All results below come from a machine-learned surrogate that estimates what the named method would give; none is a calculation or measurement. Some random noise has been added.

Within the surrogate r²SCAN approximation, the interfacial work of separation (both surfaces relaxed, impurity retained by the one that binds it more strongly) for the CuAu(101)/anti-CdI2-type Nb2C(01-11) junction incorporating Cl at a coverage of 0.38 ML (remark: not checked against measurements) takes the value 0.0 J/m2.
Within the surrogate r2SCAN+rVV10 approximation, the work of adhesion (energy per area to part the interface into relaxed surfaces, leaving the impurity where the energy is lower) for the Ca(111)/N-terminated ε-Fe2N-type Ta2N(11-21) boundary decorated with F impurities at 9.8e14 cm⁻² (remark: this method has passed no lab check, and failed one on pairs that react) takes the value about 1.5 J/m2.
System: the Ru(0001)/Zr-terminated orthorhombic perovskite-type CaZrO3(010) boundary decorated with 1.0e15 C atoms per square centimetre (remark: this method failed a lab check: a work of adhesion's change between two substrates); functional: surrogate r2SCAN+rVV10; relaxed film-substrate work of separation: 1.9 J/m2.
Method: surrogate r2SCAN+rVV10; property: interfacial work of separation (both surfaces relaxed, impurity retained by the one that binds it more strongly); structure: the Mo(110)/Co2Si-type Ni2Si(100) interface with S at a dose of 7.7e14 cm^-2 (remark: this method has passed no lab check, and failed one on pairs that react); value: 1.7 J/m2.
[surrogate r2SCAN+rVV10] The relaxed separation work (lower of the values for leaving the impurity on the film or on the substrate) for Ce(001) on C40-type TaSi2(10-11) with B at an areal density of 9.0 nm^-2 where the two meet (remark: this method has passed no lab check, and failed one on pairs that react) is 3.1 J/m2.
Checked the surrogate r2SCAN+rVV10 work of separation after relaxation for Ag(001) bonded to C40-type NbSi2(11-21) with B at 0.87 monolayer coverage in between (remark: this method has passed no lab check, and failed one on pairs that react) and got about 1.7 J/m2.
For the film-substrate work of separation (including relaxation, with the impurity remaining on the surface where it is more stable) for a layer of Ni(111) on a substrate of HfO2(001) (baddeleyite type) with O at 12.6 atoms per nm² sandwiched between them (remark: not checked against measurements), the surrogate r²SCAN value is about 0.7 J/m2.
With exchange and correlation described by surrogate r2SCAN+rVV10, the impurity-modified work of separation for HfO2(001) (baddeleyite type) covered first with a sheet density of 1.3e15 S atoms per cm² and then with Ni(111) (remark: this method failed a lab check: a work of adhesion's change between two substrates) is about 0.3 J/m2.
The surrogate r2SCAN+rVV10 number for the work of separation (relaxed separated slabs minus the joined interface, per unit area, with the impurity on its preferred side) of the Ni(001)/rock salt-type LiF(110) boundary decorated with 13.4 atoms of N per square nanometre (remark: this method failed a lab check: a work of adhesion's change between two substrates) is 0.1 J/m2.
For Cu(111) on molybdite-type MoO3(100) with an amount of Cl equivalent to 0.40 ML where the two meet (remark: not checked against measurements), surrogate r²SCAN gives the work of separation as 0.3 J/m2.
Density functional theory with surrogate r2SCAN+rVV10 puts the relaxed adhesion energy (work per area to split the interface, minimized over which surface keeps the impurity) for C-terminated ζ-Fe2N-type W2C(110) coated with Sb(0001), with 4.2e14 C atoms per square centimetre at the boundary (remark: this method has passed no lab check, and failed one on pairs that react) at about 1.3 J/m2.
The work of separation (relaxed, with the impurity staying on whichever surface gives the lower energy) obtained with surrogate r²SCAN for Os(0001) on wurtzite-type ZnO(10-10) with 3/4 ML of O trapped beneath the film (remark: not checked against measurements) is about 0.18 J/m2.
